1. two-layer PbCl2 slab: ML-r2SCAN+rVV10 (remark: this method failed a lab check) energy per unit area required to separate the layers 0.254 J m-2
2. two-layer ZnTe slab: ML-r2SCAN+rVV10 (remark: this method failed a lab check) energy per unit area required to separate the layers 0.287 J m-2
3. two-layer AuGaS3 slab: ML-r2SCAN+rVV10 (remark: this method failed a lab check) energy per unit area required to separate the layers 0.268 J m-2
4. two-layer MnAs2Te4 slab: ML-r2SCAN+rVV10 (remark: this method failed a lab check) energy per unit area required to separate the layers 0.332 J m-2
5. bilayer Ta2PdTe6: ML-r2SCAN+rVV10 (remark: this method failed a lab check) energy per unit area required to separate the layers 0.352 J m-2
6. two-layer YHBr2 slab: ML-r2SCAN+rVV10 (remark: this method failed a lab check) energy per unit area required to separate the layers 0.195 J m-2
7. two-layer BiOsTe4 slab: ML-r2SCAN+rVV10 (remark: this method failed a lab check) energy per unit area required to separate the layers 0.481 J m-2
8. two-layer Bi2Te3 slab: ML-r2SCAN+rVV10 (remark: this method failed a lab check) energy per unit area required to separate the layers 0.301 J m-2
9. two-layer CsC3F3O3 slab: ML-r2SCAN+rVV10 (remark: this method failed a lab check) energy per unit area required to separate the layers 0.170 J m-2
10. two-layer HfTiSe4 slab: ML-r2SCAN+rVV10 (remark: this method failed a lab check) energy per unit area required to separate the layers 0.306 J m-2
11. bilayer Na2CdS2O6(H2O)2: ML-r2SCAN+rVV10 (remark: this method failed a lab check) energy per unit area required to separate the layers 0.438 J m-2
12. bilayer TaSe3: ML-r2SCAN+rVV10 (remark: this method failed a lab check) energy per unit area required to separate the layers 0.381 J m-2
13. bilayer GaSSe: ML-r2SCAN+rVV10 (remark: this method failed a lab check) energy per unit area required to separate the layers 0.268 J m-2
14. two-layer TaSe4I slab: ML-r2SCAN+rVV10 (remark: this method failed a lab check) energy per unit area required to separate the layers 0.271 J m-2
15. two-layer CdInGaSe4 slab: ML-r2SCAN+rVV10 (remark: this method failed a lab check) energy per unit area required to separate the layers 0.272 J m-2
16. two-layer LiAuBr4 slab: ML-r2SCAN+rVV10 (remark: this method failed a lab check) energy per unit area required to separate the layers 0.226 J m-2
17. two-layer FeOCl slab: ML-r2SCAN+rVV10 (remark: this method failed a lab check) energy per unit area required to separate the layers 0.222 J m-2
18. two-layer Cu2As4S3Br2 slab: ML-r2SCAN+rVV10 (remark: this method failed a lab check) energy per unit area required to separate the layers 0.324 J m-2
19. two-layer MnSe2 slab: ML-r2SCAN+rVV10 (remark: this method failed a lab check) energy per unit area required to separate the layers 0.316 J m-2
20. two-layer MgCl2 slab: ML-r2SCAN+rVV10 (remark: this method failed a lab check) energy per unit area required to separate the layers 0.168 J m-2
21. two-layer V2CS2 slab: ML-r2SCAN+rVV10 (remark: this method failed a lab check) energy per unit area required to separate the layers 0.401 J m-2
22. bilayer Pd2RbSe3: ML-r2SCAN+rVV10 (remark: this method failed a lab check) energy per unit area required to separate the layers 0.370 J m-2
23. two-layer CaSiS3 slab: ML-r2SCAN+rVV10 (remark: this method failed a lab check) energy per unit area required to separate the layers 0.251 J m-2
24. bilayer CdCl2: ML-r2SCAN+rVV10 (remark: this method failed a lab check) energy per unit area required to separate the layers 0.181 J m-2
25. two-layer Ni2S slab: ML-r2SCAN+rVV10 (remark: this method failed a lab check) energy per unit area required to separate the layers 0.467 J m-2
26. bilayer NiTe: ML-r2SCAN+rVV10 (remark: this method failed a lab check) energy per unit area required to separate the layers 0.607 J m-2
27. two-layer Hf3Te2 slab: ML-r2SCAN+rVV10 (remark: this method failed a lab check) energy per unit area required to separate the layers 0.459 J m-2
28. two-layer LiC2N2H2Se2Cl slab: ML-r2SCAN+rVV10 (remark: this method failed a lab check) energy per unit area required to separate the layers 0.290 J m-2
29. two-layer PtSe3 slab: ML-r2SCAN+rVV10 (remark: this method failed a lab check) energy per unit area required to separate the layers 0.353 J m-2
30. bilayer TcTe2: ML-r2SCAN+rVV10 (remark: this method failed a lab check) energy per unit area required to separate the layers 0.329 J m-2
31. Cd3Ge2O5(OH)4 bilayer (space group No. 185): ML-r2SCAN+rVV10 (remark: this method failed a lab check) energy per unit area required to separate the layers 0.404 J m-2
32. two-layer NbBiTe5 slab: ML-r2SCAN+rVV10 (remark: this method failed a lab check) energy per unit area required to separate the layers 0.340 J m-2